Estimated by a model fitted to DFT

According to ML-predicted r2SCAN+rVV10, Fd-3m NdPt2(110) on Fm-3m YB12(110) has an interfacial work of separation of 4.2 J/m^2. According to ML-predicted r2SCAN+rVV10, Fm-3m PtSn2(110) on P-3m1 Ag2F(01-11) has an interfacial work of separation of 1.2 J/m^2. At the ML-predicted r2SCAN+rVV10 level, Pm-3m Sr3SnO(100) on Pm-3m FeNi3(110) shows an interfacial work of separation of 2.3 J/m^2. At the ML-predicted r2SCAN+rVV10 level, Hf(0001)/TaC(110) (remark: this method has passed no lab check, and failed one on pairs that react) shows an interfacial work of separation of 5.2 J/m^2. At the ML-predicted r2SCAN+rVV10 level, hexagonal Nb4AlC3(0001) on a hexagonal TaSi2(10-11) substrate shows an interfacial work of separation of 4.1 J/m^2. At the ML-predicted r2SCAN+rVV10 level, Fm-3m Fe3Al(110) on Cmcm VB(010) shows an interfacial work of separation of 5.5 J/m^2. According to ML-predicted r2SCAN+rVV10, bcc Nb(100) on a cubic Xe(100) substrate (remark: this method failed a lab check: work of separation) has an interfacial work of separation of 0.2 J/m^2. At the ML-predicted r2SCAN+rVV10 level, cubic SrN2O6(100) on a tetragonal LiOH(001) substrate shows an interfacial work of separation of 0.2 J/m^2. According to ML-predicted r2SCAN+rVV10, Fd-3m LaMg2(100) on I4/mmm Ba3In2O6(001) (remark: this method failed a lab check: work of separation) has an interfacial work of separation of 1.6 J/m^2. At the ML-predicted r2SCAN+rVV10 level, P4/mmm MnPd(001) on Fd-3m ZnCr2O4(100) (remark: this method failed a lab check: work of separation) shows an interfacial work of separation of 2.8 J/m^2. At the ML-predicted r2SCAN+rVV10 level, cubic SrTl(110) on a bcc Ta(110) substrate shows an interfacial work of separation of 2.2 J/m^2. At the ML-predicted r2SCAN+rVV10 level, Pm-3m ZrRu(100) on Pnma Ca2Si(100) (remark: this method failed a lab check: work of separation) shows an interfacial work of separation of 2.5 J/m^2. According to ML-predicted r2SCAN+rVV10, cubic KMgF3(110) on a tetragonal AgAuF4(101) substrate has an interfacial work of separation of 0.6 J/m^2. At the ML-predicted r2SCAN+rVV10 level, P4/mmm FePt(001) on P4132 Nb3Al2C(100) shows an interfacial work of separation of 4.3 J/m^2. According to ML-predicted r2SCAN+rVV10, orthorhombic Fe3Al2Si4(010) on a hexagonal La(0001) substrate has an interfacial work of separation of 2.9 J/m^2. According to ML-predicted r2SCAN+rVV10, orthorhombic ZrGe2(021) on a tetragonal Pb2ZrTiO6(100) [perovskite (110)] substrate (remark: this method failed a lab check: work of separation) has an interfacial work of separation of 1.1 J/m^2. According to ML-predicted r2SCAN+rVV10, rhombohedral PdCoO2(0001) on a tetragonal TiAl3(112) substrate has an interfacial work of separation of 5.9 J/m^2. At the ML-predicted r2SCAN+rVV10 level, tetragonal CdZnTe2(112) [zincblende (110)] on a cubic KCl(110) substrate shows an interfacial work of separation of 0.5 J/m^2. At the ML-predicted r2SCAN+rVV10 level, cubic SrF2(111) on a L-Mg2NF(001) substrate shows an interfacial work of separation of 0.6 J/m^2. According to ML-predicted r2SCAN+rVV10, Im-3m Cr(110) on P6422 TaSi2(0001) has an interfacial work of separation of 4.5 J/m^2. According to ML-predicted r2SCAN+rVV10, Fm-3m KCl(110) on I4/mmm Ba3In2O6(001) has an interfacial work of separation of 0.4 J/m^2. At the ML-predicted r2SCAN+rVV10 level, CsCl-type HoHg(110) on an orthorhombic Ag3Sn(100) substrate shows an interfacial work of separation of 1.9 J/m^2. According to ML-predicted r2SCAN+rVV10, tetragonal MoO2(001) on an α-MoGe2(100) substrate has an interfacial work of separation of 1.5 J/m^2. At the ML-predicted r2SCAN+rVV10 level, hexagonal Zr(0001) on a rhombohedral ZnGeO3(0001) substrate (remark: this method failed a lab check: work of separation) shows an interfacial work of separation of 2.1 J/m^2.